{"compound": "C7H8IN", "space_group": "P212121", "method": "ML-r2SCAN", "high-frequency dielectric constant": 3.09}
{"compound": "NaBaCe2(SO3)4F", "space_group": "P63/mmc", "method": "ML-r2SCAN+U and HSE06", "high-frequency dielectric constant": 2.92}